| compound | symmetry | system | functional | remark | result |
|---|---|---|---|---|---|
| Al17O24(AsO4) | R3 | (11-20) surface | ML-RPBE | - | H adsorption energy (RPBE) -0.4 eV |
| AgIn₂PSe₂ | I4̄m2, #119 | Al at the Ag position | ML-r2SCAN+rVV10 with HSE06 band edges | further charges may be stable | (1+/0) donor level above the valence band 0.8 eV |
| AlNbO₃ | Cm, #8 | - | ML-r²SCAN | - | bulk modulus B_0 208 GPa |
| Zr | P6₃/mmc, #194 | dilute Mn solute | ML-r²SCAN | - | solution energy relative to the elemental solute 0.4 eV |
| (111̄)-oriented Pb₃HgF₇ surface | P1, #1 | - | ML-r²SCAN | - | surface energy σ 0.3 J m-2 |
| Cu₂CdSiS₄(010)/HfS₃(001) junction | - | - | ML-r2SCAN+rVV10 with HSE06 band edges | - | valence band discontinuity ΔE_v (positive if higher in Cu₂CdSiS₄) 0.8 eV |
| LaGaO₃(120) (orthorhombic perovskite type)–Ni(111) interface | - | - | ML-r2SCAN+rVV10 | this method failed a lab check | work of interfacial separation per unit area 1.5 J m-2 |
| CaAlIr₂C | P4/mmm, #123 | - | ML-r²SCAN | - | unscreened plasma frequency 4.4 eV |
| (001)-oriented Li₄CoFeS₄ surface | Pm, #6 | - | an ML model of the study of adsorption in HSE06 (starting from r2SCAN+rVV10's structures) | - | HSE06-calculated sulfur adsorption energy ΔE_S 0.5 eV |
| C₁₁H₁₇Cl₂N₃Zn | P1̄, #2 | - | ML-HSE06 | - | estimated E_g 4.4 eV |
| HgCdO₂(100) contacted by NbAs(101) | - | - | ML-r2SCAN+rVV10 with HSE06 band edges | this method failed a lab check | E_c − E_F at the interface 0.0 eV |
| SrAgMn₂O₅ | P2₁/c, #14 | - | ML-r2SCAN+U | - | estimated E_g 1.2 eV |
| a-SiO₂/(W,Zr)O_x/a-HfO₂ (W:Zr = 50:50 in the interlayer) | - | - | ML-r²SCAN | a learned potential made the glass; this method failed a lab check; the HfO2 is largely crystalline | V_t shift -0.15 V |
| amorphous Al41Si33W26 oxide | - | - | ML-r²SCAN | a learned potential made the glass | static dielectric constant ε_0 6.1 |
| GaN–a-Ho₀.₇Sn₀.₃O₁.₂N₀.₃ interface | - | - | ML-r2SCAN with hybrid band edges | a learned potential made the glass; this method failed a lab check; 4f levels left out | conduction band discontinuity ΔE_c (positive if higher in Ho₀.₇Sn₀.₃O₁.₂N₀.₃) 0.2 eV |
| amorphous S₇₂Al₂₈ | - | - | ML-r2SCAN with HSE06's shift | a learned potential made the glass; this method failed a lab check | estimated Tauc gap 2.8 eV |